tetragonal MnCo3Pt2 (P4/mmm) / ML-r2SCAN meta-GGA / bulk modulus B: 194 GPa